Estimates for ideal, clean interfaces

formula & method & remark & work of separation [J/m²] \\
\hline
tetragonal Y$_{2}$BiO$_{2}$(101)/tetragonal TiAl$_{3}$(112) interface & ML-predicted r2SCAN+rVV10 & - & 1.3 \\
Pd(111)/WB(110) & ML-predicted r2SCAN+rVV10 & this method has passed no lab check, and failed one on pairs that react & 4 \\
B$_{27}$-TiB(210)/cubic AgCl(100) interface & ML-predicted r2SCAN+rVV10 & this method failed a lab check: work of separation & 1.6 \\
Hf(0001) on ZrO2(111) (baddeleyite structure) & ML-predicted r2SCAN+rVV10 & this method failed a lab check: a work of adhesion's change between two substrates & 2.4 \\
hexagonal Sr(10$\bar{1}$1)/β-Mo$_{2}$N(001) interface & ML-predicted r2SCAN+rVV10 & - & 1.7 \\
K(110) on NiGe(111) (MnP structure) & ML-predicted r2SCAN+rVV10 & this method has passed no lab check, and failed one on pairs that react & 1.2 \\
kagome CoSn(0001)/hexagonal FeSn(0001) interface & ML-predicted r2SCAN+rVV10 & - & 4.1 \\
Fm-3m Cu(111) on P6222 TaGe2(10-10) & ML-predicted r2SCAN+rVV10 & - & 2.7 \\
cubic ScAuSn(110)/cubic antiperovskite Ca$_{3}$PN(110) interface & ML-predicted r2SCAN+rVV10 & - & 1.6 \\
tetragonal CaHI(001)/tetragonal Sr$_{3}$Ti$_{2}$O$_{7}$(001) interface & ML-predicted r2SCAN+rVV10 & - & 0.3 \\
R32 Ni3S2(01-12) on R-3m LiRhO2(10-14) & ML-predicted r2SCAN+rVV10 & this method failed a lab check: work of separation & 1.7 \\
cubic NbC(100)/cubic CoGa(110) interface & ML-predicted r2SCAN+rVV10 & - & 2.2 \\
ZrSi2-type HfGe$_{2}$(001)/trigonal Tm$_{2}$O$_{2}$S(01$\bar{1}$1) interface & ML-predicted r2SCAN+rVV10 & this method failed a lab check: work of separation & 1.8 \\
C15 ScNi$_{2}$(110)/tetragonal InGaAs$_{2}$(100) [zincblende (110)] interface & ML-predicted r2SCAN+rVV10 & this method failed a lab check: work of separation & 2.8 \\
Os(0001) on NaTaO3(120) (orthorhombic perovskite structure) & ML-predicted r2SCAN+rVV10 & this method failed a lab check: a work of adhesion's change between two substrates & 1.1 \\
tetragonal MoO$_{2}$(101)/cubic YZn(111) interface & ML-predicted r2SCAN+rVV10 & - & 3 \\
rock-salt MgO(100)/tetragonal CdSiAs$_{2}$(101) interface & ML-predicted r2SCAN+rVV10 & - & 0.3 \\
cubic ZrIr$_{3}$(111)/cubic FeNi$_{3}$(111) interface & ML-predicted r2SCAN+rVV10 & - & 4.5 \\
monoclinic TaSb$_{2}$(20$\bar{1}$)/tetragonal Ba$_{2}$ZrO$_{4}$(110) interface & ML-predicted r2SCAN+rVV10 & this method failed a lab check: work of separation & 1 \\
tetragonal Ta$_{2}$B(001)/tetragonal Ba$_{2}$SnO$_{4}$(001) interface & ML-predicted r2SCAN+rVV10 & this method failed a lab check: work of separation & 1 \\
Ba(110)/baddeleyite-structured ZrO$_{2}$(111) & ML-predicted r2SCAN+rVV10 & this method failed a lab check: a work of adhesion's change between two substrates & 1 \\
Pm-3m KMgH3(100) on I-4 Cu2ZnGeTe4(001) & ML-predicted r2SCAN+rVV10 & - & 0.6 \\
ilmenite-type CaSnO$_{3}$(01$\bar{1}$2)/chalcopyrite MgGeAs$_{2}$(100) interface & ML-predicted r2SCAN+rVV10 & - & 1.4 \\
hcp Os(0001)/tetragonal Na$_{2}$HgO$_{2}$(001) interface & ML-predicted r2SCAN+rVV10 & this method failed a lab check: work of separation & 0.7 \\
orthorhombic Sr$_{3}$GeO(001)/cubic GaAs(110) interface & ML-predicted r2SCAN+rVV10 & - & 1.1 \\
Fm-3m La(100) on Fd-3m C(110) & ML-predicted r2SCAN+rVV10 & this method failed a lab check: work of separation & 4 \\
rutile RuO$_{2}$(101)/CaCu5-type ThIr$_{5}$(10$\bar{1}$0) interface & ML-predicted r2SCAN+rVV10 & - & 3.7 \\
rhombohedral HgIn(01$\bar{1}$2)/rhombohedral ZnSnF$_{6}$(01$\bar{1}$2) interface & ML-predicted r2SCAN+rVV10 & this method failed a lab check: work of separation & 0.5 \\
tetragonal Y$_{2}$BiO$_{2}$(101)/bcc Nb(110) interface & ML-predicted r2SCAN+rVV10 & - & 2.1 \\
chalcopyrite CuBS$_{2}$(101)/cubic Rb$_{2}$TeCl$_{6}$(100) interface & ML-predicted r2SCAN+rVV10 & - & 0.3 \\
hexagonal CdS(11$\bar{2}$0)/cubic PbS(111) interface & ML-predicted r2SCAN+rVV10 & - & 0.4 \\
P63/mmc Co(0001) on P63/mmc BaAgSb(10-12) & ML-predicted r2SCAN+rVV10 & this method failed a lab check: work of separation & 1.7 \\